Machine-learning estimates, not calculations

- CdS(110) (F4̄3m) with a NaAlF₄(010) (Cmcm) overlayer: ML-estimated r2SCAN+rVV10 ideal work of separation 0.3 J/m^2
- Li(110) (Im3̄m) with a Pd₂Si(101̄0) (P6̄2m) overlayer: ML-estimated r2SCAN+rVV10 ideal work of separation 2.4 J/m^2
- MgTiO₃(011̄2) (R3̄) with a Mo₅Ge₃(101) (I4/mcm) overlayer: ML-estimated r2SCAN+rVV10 (remark: this method failed a lab check: work of separation) ideal work of separation 1.7 J/m^2
- V₃Si(100) (Pm3̄n) with a V₃B₂(100) (P4/mbm) overlayer: ML-estimated r2SCAN+rVV10 ideal work of separation 4.9 J/m^2
- Cu(001) bonded to HfGeO₄(112): ML-estimated r2SCAN+rVV10 (remark: this method failed a lab check: a work of adhesion's change between two substrates) ideal work of separation 1.7 J/m^2
- MoO₂(101) (P4₂/mnm) with a NiSi₂(110) (Fm3̄m) overlayer: ML-estimated r2SCAN+rVV10 ideal work of separation 1.8 J/m^2
- Ti(0001) bonded to CaTiO₃(100): ML-estimated r2SCAN+rVV10 (remark: this method failed a lab check: a work of adhesion's change between two substrates) ideal work of separation 2.8 J/m^2
- Fm-3m Ni(111) on Fm-3m Ag(111): ML-estimated r2SCAN+rVV10 ideal work of separation 2.8 J/m^2